Estimated by a model fitted to DFT

According to ML-estimated r2SCAN, Ge migration by the interstitial mechanism in ZnTe (F-43m) (zinc-blende, charge 0) has a migration barrier of 0.51 eV.
According to ML-estimated r2SCAN, Pd_i diffusion in hafnium dioxide (Pca21) (polar orthorhombic, neutral charge state) has a migration barrier of 1.18 eV.
According to ML-estimated r2SCAN, Co migration by the interstitial mechanism in AlN (P63mc) (wurtzite, charge +2) has a migration barrier of 1.59 eV.
According to ML-predicted HSE06, Te migration by the vacancy mechanism in Y2O3 (Ia-3) (bixbyite, on O's site, paired with a vacancy of O, charge -2) has a migration barrier of 3.43 eV.
According to ML-r2SCAN, Si_i diffusion in dicopper oxide (Pn-3m) (cuprite, 2- charge state) has a migration barrier of 0.55 eV.
At the estimated HSE06 level, Mn_i diffusion in carborundum (F-43m) (3C, 3+ charge state) shows a migration barrier of 3.35 eV.
According to ML-predicted HSE06, V_O-mediated S_O diffusion in germanium oxide (P42/mnm) (rutile, 2+ charge state) has a migration barrier of 2.56 eV.
According to ML-estimated r2SCAN, Ga_i diffusion in molybdenum(IV) sulfide (P63/mmc) (bulk 2H, 1- charge state) has a migration barrier of 1.21 eV.
At the estimated r2SCAN level, Bi_i diffusion in gallia (C2/m) (β-phase, 5+ charge state) shows a migration barrier of 1.87 eV.
At the ML-r2SCAN level, Sn_i diffusion in gallium(III) antimonide (F-43m) (zinc-blende, neutral charge state) shows a migration barrier of 0.8 eV.
At the ML-HSE06 level, Si migration by the interstitial mechanism in SnO (P4/nmm) (tetragonal, charge 0) shows a migration barrier of 0.91 eV.
At the ML-estimated HSE06 level, interstitial vanadium diffusion in trisilicon tetranitride (P63/m) (β-phase, neutral charge state) shows a migration barrier of 0.69 eV.
According to estimated HSE06, S migration by the interstitial mechanism in CaF2 (Fm-3m) (fluorite-type, charge -2) has a migration barrier of 0.98 eV.
According to ML-r2SCAN, I_i diffusion in hafnium(IV) silicate (I41/amd) (zircon-type, 1+ charge state) has a migration barrier of 0.35 eV.
According to ML-r2SCAN, Sn migration by the interstitial mechanism in LiTaO3 (R3c) (rhombohedral, charge +2) has a migration barrier of 1.56 eV.
According to ML-r2SCAN, Au_i diffusion in boron nitride (F-43m) (zinc-blende, 1- charge state) has a migration barrier of 2.27 eV.
According to ML-predicted r2SCAN, V_Mg-mediated La_Mg diffusion in magnesium monoxide (Fm-3m) (rock-salt, 1- charge state) has a migration barrier of 3.09 eV.
According to ML-estimated r2SCAN, Be_i diffusion in cadmium(II) telluride (F-43m) (zinc-blende, 2+ charge state) has a migration barrier of 0.66 eV.
According to surrogate HSE06, Br migration by the interstitial mechanism in Y3Al5O12 (Ia-3d) (garnet, charge +3) has a migration barrier of 1.21 eV.
According to ML-predicted HSE06, B migration by the vacancy mechanism in ZrO2 (P21/c) (monoclinic, on Zr's site, paired with a vacancy of Zr, charge -5) has a migration barrier of 2.29 eV.
According to ML-r2SCAN, V_As-mediated Cl_As diffusion in gallium monoarsenide (F-43m) (zinc-blende, 3+ charge state) has a migration barrier of 2.32 eV.
According to ML-estimated r2SCAN, V_O-mediated C_O diffusion in zirconium(IV) silicate (I41/amd) (zircon-type, 2- charge state) has a migration barrier of 3.85 eV.
At the ML-r2SCAN level, Ru_i diffusion in zinc(II) sulfide (F-43m) (zinc-blende, neutral charge state) shows a migration barrier of 1 eV.
According to ML-r2SCAN, P migration by the interstitial mechanism in GaN (P63mc) (wurtzite, charge +1) has a migration barrier of 1.19 eV.